Rough figures, taken from calculations and perturbed at random.

For diffusion of the Cu_Co-V_Co complex in fluorite-type cobalt disilicide, we find the approximate r2SCAN meta-GGA highest transition state energy for dopant hopping to be about 2.81 eV.
With the approximate r2SCAN+rVV10 functional, the W_sep for orthorhombic Pt2Ge3(100)/orthorhombic ScAlN2(100) [wurtzite (11-20)] (remark: this method failed a lab check: work of separation) works out to 1.8 J/m2.
This section concerns an Al_Sc-Mg_Sc pair in cubic scandium oxide (remark: the host may rearrange around Al_Sc–Mg_Sc(+2); the host may rearrange around Mg_Sc(+1)), whose pair binding energy for Al_Sc[+] + Mg_Sc[+] ⇌ (Al_Sc-Mg_Sc)[2+] (positive if bound) in approximate HSE06 hybrid DFT is about 0.4 eV.
Going by approximate PBE0, the trap level E_t − E_v (+/2+) for Sn on Zn's site next to a vacancy of Zn in wurtzite ZnO (P63mc) should be about 0.88 eV.
The approximate r2SCAN meta-GGA data give the ΔE relative to the closest pair (lowest found, q = +2, d = 4.57 Å) for a F_O-F_O pair in bixbyite yttrium oxide as about 0.14 eV.
The approximate HSE06 hybrid DFT value of the pair binding energy for neutral defects (positive if bound) for Be on Al's site next to Ge on Al's site in wurtzite AlN (P63mc) is 5.11 eV.
For interstitial H next to interstitial H in rhombohedral LaAlO3 (R-3c), the pair binding energy for E_F at the CBM (positive if bound) expected from approximate HSE06 hybrid DFT is 0.29 eV.
Here the three-dimensional migration energy for diffusion of the W_Ta-V_Ta complex in rock-salt tantalum carbide is given by approximate r2SCAN meta-GGA as about 5.1 eV.
Estimated VBO (AlP0.25Sb0.75 − InP0.9375Sb0.0625) for the AlPSb (Sb fraction 0.75)/InPSb (Sb fraction 0.0625) heterojunction, (110) orientation, at the in-plane lattice constant of InP (approximate HSE06 + SOC): about 0.7 eV.
Entry for the Sb-on-As substitutional defect at the interface of Al0.5Ga0.5As on (001)-oriented GaAs (0.78×10¹⁴ per cm²): approximate r2SCAN meta-GGA change in band lineup (Al0.5Ga0.5As minus GaAs) = 0.0 eV.
